Machine-learning estimates for materials that may not exist:

[ML-HSE] NiSrO3 [P6_3/mmc]: high-frequency dielectric constant = 5.33
[ML-r2SCAN+rVV10] Bi3Sn2La3 [C2/m]: E_form = -0.88 eV per atom
[ML-r²SCAN] Sn4Ba3Ge2 (201) surface [C2/m]: workfunction = 3.41 eV
[ML-r2SCAN+rVV10 with HSE06 band edges] AlNa3K6Sb4 [P6_3/mmc], Na on the Al site (remark: further charges may be stable): (+1/0) donor level above the valence band = 0.26 eV
[ML-RPBE] CeSe2Br2 (10-1) surface [C2/m]: ΔE_N (RPBE) = 1.97 eV
[ML-r²SCAN] ZnHf2Ge2 (001) surface [C2/m]: surface energy = 1.22 J/m²
[ML-r²SCAN] amorphous Cu77Ti12Sr11 oxynitride with 72% N (remark: a learned potential made the glass): low-frequency dielectric constant = 16.8
[ML-r²SCAN] Ti5Mg9Ca6Sr5N20 [P-1]: static dielectric constant = 17.3
[ML-r²SCAN] Au4Ag5Cu6Se10 [P-42_1m]: estimated E_gap = 0.00 eV
[ML-r2SCAN+rVV10] Sn5Ta18Rb2Te7 (010) surface [Pc]: surface energy = 0.25 J/m²
[ML-r2SCAN with HSE06 band edges] film of Ni2In3 on InGaAs2(110) (remark: this method failed a lab check): n-type Schottky barrier height = 0.04 eV
[ML-r²SCAN] AgPtPd2 [Cmmm]: E_form = -0.05 eV per atom